A machine-learned model estimated all of the following values to approximate the stated functional; they are not calculations or measurements. Some random noise has been added.

Our ML-HSE06 estimate of the pairwise binding energy for the Ga_Si substitutional defect and the Pd_i defect on neighbouring sites in SiGe, ordered as zinc blende (the real alloy is random) (remark: all defects neutral) is about 1.1 eV.
If you need the stepwise interstitial binding energy for the Li_i defect held at a complex of one vacancy and three Te on adjoining lattice sites in Si (Fd-3m) (remark: all defects neutral), ML-HSE06 gives 1.0 eV.
Going by ML-HSE06, the pair binding energy (energy of the isolated neutral defects minus that of the neutral pair) for a defect pair in SiGe (F-43m) with Zn at a site normally held by Ge next to Li substituting for Ge should be 0.8 eV.
Within the ML-HSE06 approximation, the defect binding energy (pair and separate parts all uncharged, positive means bound) for La at a site normally held by Si next to B substituting for Si in SiGe (F-43m) takes the value about 0.17 eV.
We consider Cu substituting for Si adjacent to As substituting for Si in SiGe (F-43m), for which the ML-HSE06 binding energy (neutral pair relative to its separate neutral parts, positive if bound) is 1.19 eV.
ML-HSE06 defect-defect binding energy for SiGe (F-43m) containing the Au_Si substitutional defect and the Li_Si substitutional defect as nearest neighbours (remark: all defects neutral): about 0.5 eV.
Estimated binding energy (drop in energy from two distant neutral defects to one neutral pair) for one F atom in an interstitial position with the S_Ge substitutional defect as its nearest neighbour in Ge (Fd-3m) (ML-HSE06): 1.9 eV.
